Estimates for ideal, clean interfaces

| Crystal | Theory | Remark | Work of separation [J/m²] |
|---|---|---|---|
| Co$_{2}$FeAl(110)/BeS(110) | surrogate r2SCAN+rVV10 | this method failed a lab check: work of separation | 1.23 |